Machine-learning estimates, not calculations

At the estimated HSE06 level, a complex of one Br atom in place of a host O atom and one Sr atom in place of a host Hf atom at nearest-neighbour separation in monoclinic HfO2 (remark: shallow levels aren't counted) shows a +3/+1 thermodynamic level (from VBM) of 0.7 eV.
According to ML-estimated HSE06, the 1NN complex of substitutional B on the C site with Au at a site normally held by Si in 3C-SiC [F-43m] (remark: shallow levels aren't counted) has a -1/-2 level relative to the VBM of 1.58 eV.
At the ML-predicted HSE06 level, substitutional N on the O site with one Li atom in place of a host Al atom as its nearest neighbour in α-Al2O3 (remark: shallow levels aren't counted) shows a thermodynamic +1/0 level above the valence band of 2.13 eV.
At the estimated HSE06 level, Zn occupying one Al site and Zn at a site normally held by Al on neighbouring sites in w-AlN (remark: shallow levels aren't counted) shows a position of the -1/-2 level above the VBM of 1.76 eV.